Neither calculated nor measured, every value below is a machine-learned model's estimate of what the named method would find. Some random noise has been added.

If you need the binding energy (neutral defects, positive = bound) for Br on As's site next to Re on Ga's site in CuAu-I ordered InGaAs2 (P-4m2, an ordered alloy), surrogate DFT-HSE06 gives about -0.4 eV.
In surrogate DFT-HSE06, the binding energy (positive if they attract) (between neutral defects) associated with the chromium–palladium complex ($\mathrm{Cr_{i}}$–$\mathrm{Pd_{i}}$) in rutile germanium dioxide is 2.0 eV.
For a H–Si defect pair (H_As–Si_Ga) in CuAu-type GaInAs₂ (alloy in an ordered configuration), the pairing energy for neutral pair from neutral constituents (energy released on pairing) expected from surrogate DFT-HSE06 is 0.83 eV.
The surrogate DFT-HSE06 data give the binding energy (positive if they attract) (between neutral defects) for nickel at the silicon position complexed with gallium at the silicon position in sinoite (disilicon dinitride oxide) as 1.1 eV.
System: interstitial Ta next to interstitial Ru (Ta_i–Ru_i) in cubic cadmium(II) telluride; functional: surrogate DFT-HSE06; E_bind for neutral pair from neutral constituents (positive means attraction): 3.5 eV.
Using surrogate DFT-HSE06, we find that the neutral-state binding energy for a pair of adjacent defects in single-layer WSe2 comprising an extra H atom on the monolayer and a single As atom replacing W is 1.8 eV.
Estimated binding energy (positive if they attract) (between neutral defects) for the Mn_i–Sr_N center in sinoite (Si2N2O) (surrogate DFT-HSE06): 5.14 eV.
Question: For a Ba–Zr defect pair (Ba_Zn–Zr_i) in zinc blende ZnSe (#216), what is the association energy for neutral pair from neutral constituents (positive if bound) in surrogate DFT-HSE06? Answer: 0.85 eV.
Estimated binding energy (neutral defects, positive means attraction) for interstitial niobium adjacent to oxygen-site phosphorus (Nbᵢ–P_O) in θ-Al₂O₃ (surrogate DFT-HSE06): 5.2 eV.
We report the surrogate DFT-HSE06 binding energy of the complex for neutral defects (positive = bound) for the Au–S complex (Au_{Sn}–S_{O}) in α-SnO (P4/nmm) as about 0.80 eV.
The table lists the surrogate DFT-HSE06 pair binding energy (positive if bound) for neutral defects for Bi on Mg's site next to Re on Mg's site in MgO (Fm-3m) as 1.71 eV.
The short answer is that the surrogate DFT-HSE06 pair binding energy for neutral defects (energy released on pairing) for Au on Ga's site next to Sb on As's site in CuAu-I ordered InGaAs2 (P-4m2, an ordered alloy) is 0.26 eV.
Estimated binding energy for neutral defects (energy cost of separating the pair) for the Be–Bi complex (BeN–BiN) in Si2N2O (Cmc21) (surrogate DFT-HSE06): about 1.4 eV.
The surrogate DFT-HSE06 data give the Eb (isolated defects minus complex) for neutral pair from neutral constituents for Br on Te's site next to Si on Te's site in ZnTe (F-43m) as 1.5 eV.
Within the surrogate DFT-HSE06 approximation, the binding energy (positive if they attract) (between neutral defects) for Au on Si's site next to interstitial Pd in ZrSiO4 (I41/amd) takes the value 5.0 eV.
For Pt on Mo's site next to Se on S's site in 2H-MoS2 (P63/mmc), the association energy (positive if bound) for neutral pair from neutral constituents expected from surrogate DFT-HSE06 is about 0.16 eV.
